Surrogate-model predictions

Mo5Si3 (100) [I4/mcm]/Os (0001) [P6_3/mmc] stack / estimated r2SCAN+rVV10 / work of separation 4.93 J/m²
Co2AlSi2 (11-20) [P-3m1]/TaC (100) [Fm-3m] stack / estimated r2SCAN+rVV10 / work of separation 2.33 J/m²
TiRu (111) [Pm-3m]/TiW (111) [Fd-3m] [bcc (111)] stack / estimated r2SCAN+rVV10 / work of separation 6.88 J/m²
Rh(111) on TiAl-ended Ti3AlN(001) (antiperovskite structure) / estimated r2SCAN+rVV10 (remark: this method has passed no lab check, and failed one on pairs that react) / work of separation 4.84 J/m²
Mo2N (101) [I4_1/amd]/TiB (210) [Pnma] stack / estimated r2SCAN+rVV10 / work of separation 4.55 J/m²
Pt (111) [Fm-3m]/Rh (100) [Fm-3m] stack / estimated r2SCAN+rVV10 / work of separation 4.42 J/m²
Fm-3m Cu(111) on P4/nmm BiOF(001) / estimated r2SCAN+rVV10 (remark: this method failed a lab check: work of separation) / work of separation 0.72 J/m²
GaSb (110) [F-43m]/YF3 (010) [Pnma] stack / estimated r2SCAN+rVV10 / work of separation 0.32 J/m²
Ir2P (110) [Fm-3m]/Ni (110) [Fm-3m] stack / estimated r2SCAN+rVV10 / work of separation 3.83 J/m²
InTe (111) [Fm-3m]/LuMg (100) [Pm-3m] stack / estimated r2SCAN+rVV10 / work of separation 2.83 J/m²
CoSn2 (110) [I4/mcm]/Ti2AlC (0001) [P6_3/mmc] stack / estimated r2SCAN+rVV10 / work of separation 3.56 J/m²
Ir2P (111) [Fm-3m]/CdF2 (111) [Fm-3m] stack / estimated r2SCAN+rVV10 (remark: this method failed a lab check: work of separation) / work of separation 0.73 J/m²
RuGa2 (010) [Fddd]/CuInSe2 (110) [I-42d] stack / estimated r2SCAN+rVV10 / work of separation 1.32 J/m²
Tc (10-10) [P6_3/mmc]/Cr2AlC (10-10) [P6_3/mmc] stack / estimated r2SCAN+rVV10 / work of separation 3.6 J/m²
MoC (10-10) [P-6m2]/ZrCoBi (100) [F-43m] stack / estimated r2SCAN+rVV10 (remark: this method failed a lab check: work of separation) / work of separation 3.48 J/m²
P-421m BaS3(101) on Cmcm La3TaO7(110) / estimated r2SCAN+rVV10 / work of separation 1.28 J/m²